# Properties predicted by machine learning for materials that may not exist

We ran ML-HSE06 on Ba4RhCu (P2/m) and found that its predicted band-gap energy is 0.0 eV.

When orthorhombic KTaFe$_2$O$_6$ (Pmn2$_1$) is calculated with ML-HSE06+D3, the predicted band-gap energy is 3.4 eV.

We ran ML-HSE06 on cubic Cr$_3$Se$_8$ (I$\bar{4}$3m) and found that its predicted band-gap energy is 0.0 eV.

When orthorhombic CaSiAsP (I2$_1$2$_1$2$_1$) is calculated with ML-HSE06 with spin-orbit coupling, the predicted band-gap energy is 1.6 eV.

We ran ML-HSE06 on rhombohedral KIn$_9$As$_8$Te$_2$ (R3) and found that its predicted band-gap energy is 0.5 eV.

We ran ML-HSE06 on hexagonal In$_3$BiH$_{12}$C$_8$O$_{20}$ (P$\bar{6}$) and found that its predicted band-gap energy is 5.1 eV.

We ran ML-HSE06 on rhombohedral Mo$_{15}$TiO$_9$Cl$_{15}$ (R3) and found that its predicted band-gap energy is 2.3 eV.

We ran ML-DD-RSH-CAM with spin-orbit coupling on monoclinic Ba$_4$Ce$_3$GaCN$_9$ (P2$_1$/c) and found that its predicted band-gap energy is 2.1 eV.